ML-BEEF-vdW, on RPBE's structures predicts that a (0001)-oriented surface of rhombohedral Ni$_3$Cu$_2$ (R$\bar{3}$m) has an adsorption energy ΔE_H calculated with the BEEF-vdW functional of -0.10 eV.
ML-r²SCAN gives triclinic Ba$_2$YMoO$_6$ (P$\bar{1}$) an effective mass of holes of 5.1 m₀.
ML-r2SCAN+rVV10 with HSE06 band edges predicts that the SiO$_2$(001) (I$\bar{4}$2d)/Bi$_2$O$_3$(010) (P2$_1$/c) interface has a valence band offset ΔE$_v$ (positive if lower in Bi$_2$O$_3$) of -3.01 eV.
ML-r²SCAN gives triclinic ScCoZn$_3$ (P$\bar{1}$) a bulk modulus B$_0$ of 94 GPa.